{"formula": "trigonal ordered MgTe0.5Se0.5(01-12) surface", "sg": "P3m1", "xc": "ML-r²SCAN+rVV10", "surface energy [J/m²]": 0.48}
{"formula": "monoclinic Ba2Cu2ClF7(010) surface", "sg": "P21/m", "xc": "ML-r²SCAN", "surface energy [J/m²]": 0.42}
{"formula": "tetragonal CoPaO4(112) surface", "sg": "I41/amd", "xc": "ML-r²SCAN", "surface energy [J/m²]": 0.91}
{"formula": "Ba2NiH6", "sg": "Fm-3m", "case": "(111) surface", "xc": "ML-r²SCAN", "surface energy [J/m²]": 0.40}
{"formula": "tetragonal NaLaOTe(001) surface", "sg": "P4/nmm", "xc": "ML-r²SCAN+rVV10", "surface energy [J/m²]": 0.52}
{"formula": "hexagonal WB2C2(0001) surface", "sg": "P-6m2", "xc": "ML-r²SCAN", "surface energy [J/m²]": 2.98}
{"formula": "TiSi3NiO9", "sg": "P21/c", "case": "(100) surface", "xc": "ML-r²SCAN", "surface energy [J/m²]": 1.01}
{"formula": "tetragonal V2Si(001) surface", "sg": "I4/mcm", "xc": "ML-r²SCAN", "surface energy [J/m²]": 2.70}
{"formula": "hexagonal Y8CoZn3(10-10) surface", "sg": "P63mc", "xc": "ML-r²SCAN", "surface energy [J/m²]": 1.14}
{"formula": "cubic Fe3Ni4Ga8(111) surface", "sg": "Pm-3m", "xc": "ML-r²SCAN", "surface energy [J/m²]": 1.39}
{"formula": "CdIn3Sb3Te", "sg": "R3m", "case": "(01-18) surface", "xc": "ML-r²SCAN+rVV10", "surface energy [J/m²]": 0.49}
{"formula": "monoclinic CuCrRuO6(010) surface", "sg": "Cc", "xc": "ML-r²SCAN+U", "surface energy [J/m²]": 0.88}
{"formula": "tetragonal LaPd2SiP(112) surface", "sg": "I4mm", "xc": "ML-r²SCAN", "surface energy [J/m²]": 1.13}
{"formula": "orthorhombic YGe2(170) surface", "sg": "Cmmm", "xc": "ML-PBEsol", "surface energy [J/m²]": 0.82}
{"formula": "orthorhombic Y6Lu5Hf2N6(102) surface", "sg": "Pmma", "xc": "ML-r²SCAN", "surface energy [J/m²]": 1.42}
{"formula": "tetragonal Hg2ZnMnTe4(110) surface", "sg": "I-42m", "xc": "ML-r²SCAN+rVV10", "surface energy [J/m²]": 0.34}